Machine-learning estimates, not calculations

{"compound": "HfZrO4", "space_group": "Pc", "system": "Si_i, q = -2, ordered ferroelectric", "method": "ML-r2SCAN", "migration barrier [eV]": 1.08}
{"compound": "TiO2", "system": "Zn(Ti) diffusing via V(Ti), q = -6, rutile", "method": "estimated r2SCAN", "migration barrier [eV]": 1.55}
{"compound": "α-quartz SiO2", "system": "-1 state of diffusing H interstitials", "method": "estimated r2SCAN", "long-range migration barrier [eV]": 0.74}
{"compound": "Ga2O3", "space_group": "C2/m", "system": "+1 state of B_i, β-phase", "method": "estimated HSE06", "diffusion barrier [eV]": 1.19}
{"compound": "3C-SiC", "system": "+2 state of the interstitial Ni atom", "method": "ML-HSE06", "migration enthalpy [eV]": 2.81}
{"compound": "YF3", "space_group": "Pnma", "system": "Au migration by the interstitial mechanism, orthorhombic, charge -1", "method": "estimated r2SCAN", "migration barrier [eV]": 0.92}
{"compound": "rock-salt TiN", "system": "C_Ti with a neighbouring V_Ti", "method": "ML-r2SCAN", "migration barrier [eV]": 3.53}
{"compound": "Si2N2O", "space_group": "Cmc21", "system": "vacancy-mediated C diffusion, orthorhombic, on N's site, paired with a vacancy of N, charge 0", "method": "ML-HSE06", "hopping barrier for long-range diffusion [eV]": 4.66}
{"compound": "zinc-blende ZnTe", "system": "interstitially diffusing Ga in charge state +3", "method": "ML-estimated HSE06", "long-range migration barrier [eV]": 1.05}
{"compound": "zinc-blende ZnSe", "system": "interstitially diffusing Hf [+2]", "method": "ML-estimated r2SCAN", "activation energy for migration [eV]": 1.26}
{"compound": "hcp Co", "system": "S substituting Co and migrating via a Co vacancy", "method": "ML-r2SCAN", "energy barrier for diffusion (excluding formation) [eV]": 0.81}
{"compound": "GaAs", "system": "mobile interstitial W in the 0 charge state, zinc-blende", "method": "ML-predicted r2SCAN", "rate-limiting migration barrier [eV]": 1.35}
{"compound": "InP", "space_group": "F-43m", "system": "interstitial gold diffusion, zinc-blende, charge +1", "method": "estimated r2SCAN", "migration energy [eV]": 0.67}
{"compound": "LiTaO3", "space_group": "R3c", "system": "Br(i)(+1), rhombohedral", "method": "ML-HSE06", "kinetic barrier to long-range diffusion [eV]": 1.14}
{"compound": "NiSi", "space_group": "Pnma", "system": "substitutional C on the Ni sublattice diffusing with a Ni vacancy, orthorhombic", "method": "ML-estimated r2SCAN", "activation energy for migration [eV]": 2.19}
{"compound": "zinc-blende cadmium(II) telluride", "space_group": "F-43m", "system": "vanadium diffusing interstitially, q = +1", "method": "ML-predicted r²SCAN", "migration barrier [eV]": 0.71}
{"compound": "Au", "space_group": "Fm-3m", "system": "substitutional Zn on the Au sublattice diffusing with a Au vacancy, fcc", "method": "surrogate r2SCAN", "migration barrier [eV]": 0.48}
{"compound": "tetragonal ZrO2", "system": "Ar_int in charge state 0", "method": "surrogate r2SCAN", "diffusion barrier [eV]": 1.43}
{"compound": "In2O3", "system": "Re(i)^+2, bixbyite", "method": "surrogate r2SCAN", "diffusion barrier [eV]": 1.56}
{"compound": "Al2O3", "system": "Ru_int^+2, θ-phase", "method": "ML-estimated r2SCAN", "rate-limiting migration barrier [eV]": 1.24}
{"compound": "BAs", "system": "La(B) diffusing via V(B), q = -1, zinc-blende", "method": "ML-estimated r2SCAN", "migration enthalpy [eV]": 3.93}
{"compound": "SnO2", "space_group": "P42/mnm", "system": "+3 state of mobile interstitial Hf, rutile", "method": "ML-estimated r2SCAN", "activation energy for migration [eV]": 1.34}
{"compound": "bixbyite yttrium oxide", "system": "vanadium interstitial migration, 5+ charge state", "method": "ML-estimated DFT-r2SCAN", "migration barrier [eV]": 2.06}
{"compound": "Y3Al5O12", "system": "Ru interstitial carrying total charge +1, garnet", "method": "surrogate HSE06", "energy barrier for diffusion (excluding formation) [eV]": 0.98}
{"compound": "BeO", "space_group": "P63mc", "system": "migration of interstitial Ga, wurtzite, charge +3", "method": "surrogate HSE06", "migration barrier [eV]": 1.41}
{"compound": "Ge", "system": "-1 state of Sb on Ge moving with a neighbouring V_Ge, diamond-cubic", "method": "ML-HSE06", "migration energy [eV]": 0.99}
{"compound": "HfSiO4", "system": "Mn(i) with charge +1, zircon-type", "method": "ML-predicted r2SCAN", "migration barrier [eV]": 0.68}
{"compound": "zinc-blende AlAs", "system": "Re_Al + V_Al complex, q = -1", "method": "ML-r2SCAN", "migration energy [eV]": 2.42}
{"compound": "wurtzite GaN", "system": "diffusing Cr interstitials [+1]", "method": "estimated r2SCAN", "kinetic barrier to long-range diffusion [eV]": 1.5}
{"compound": "ZnO", "system": "Te on the O site paired with a O vacancy in the +2 charge state, wurtzite", "method": "estimated HSE06", "kinetic barrier to long-range diffusion [eV]": 2.15}
{"compound": "WS2", "system": "interstitial Hf atom, q = +1, bulk 2H", "method": "surrogate r2SCAN", "migration barrier [eV]": 1.75}
{"compound": "Si3N4", "space_group": "P63/m", "system": "S on interstitial sites carrying total charge +2, β-phase", "method": "ML-predicted r2SCAN", "hopping barrier for long-range diffusion [eV]": 0.58}